1. RuAl (110)/ML HfSe2 contact: ML-r2SCAN+rVV10 with HSE06 band edges (remark: this method failed a lab check) n-SBH 0.3 eV
2. LaNi2 (110)/BiGaO3 (100) stack, fit 2: ML-r2SCAN+rVV10 with HSE06 band edges (remark: this method failed a lab check) n-SBH 0.3 eV
3. TaN (110)/ML arsenene contact: ML-r2SCAN+rVV10 unrelaxed work of separation W_sep 3.1 J/m^2
4. Ba3Pt2Zn3(041) slab (space group Cmcm): ML-r²SCAN electron work function 2.3 eV
5. LiAlCl4(010) slab (space group P21/c), from the bulk band edges: ML-r²SCAN IP 8.5 eV
6. Sc6ZnAl3 (space group P21/m): ML-r²SCAN K0 75 GPa
7. HgBeSe2 (space group I-42d), (100) surface, from the bulk band edges: ML-r2SCAN+rVV10 IP 5.9 eV
8. CdSn3GeTe2Se3 (space group P3m1): ML-r2SCANh high-frequency relative permittivity 17
9. ordered Cd0.5Mg0.5Se (space group Pna21), Na substituting for Cd, in the growth environment that most promotes this defect: ML-r2SCAN with HSE06 band edges (remark: further charges may be stable) E_form (EF at midgap) 0.6 eV
10. SrWON2 (space group Pna21), antisite N on the Sr sublattice: ML-r2SCAN with HSE06 band edges (remark: further charges may be stable) (+/0) charge transition level above the VBM 0.8 eV
11. ordered Mg0.125Cd0.875S (space group F-43m), neutral vacancy on the Cd sublattice, Cd-rich conditions: ML-r2SCAN+rVV10 formation energy E_f 4.4 eV
12. hexagonal BN (0001)/ZnGeAs2 (100) heterojunction: ML-r2SCAN+rVV10 with HSE06 band edges valence band offset of BN with respect to ZnGeAs2 -2.1 eV
13. ZnO (11-20)/MnF2 (100) heterojunction: ML-r2SCAN+rVV10 with HSE06 band edges valence band offset of ZnO with respect to MnF2 -0.5 eV
14. amorphous Si69Sr31 oxide: ML-r²SCAN (remark: a learned potential made the glass) form. energy -3.1 eV atom⁻¹
15. BaSb3Bi (space group C2/m): ML-r2SCAN+rVV10 plasma energy 2.9 eV
16. Si0.65625Ge0.3125Sn0.03125/In0.3125Al0.25Ga0.4375P on In0.625Al0.0625Ga0.3125As0.625P0.375(001): ML-HSE06+SOC (remark: this method failed a lab check) conduction band offset of In0.3125Al0.25Ga0.4375P with respect to Si0.65625Ge0.3125Sn0.03125 0.6 eV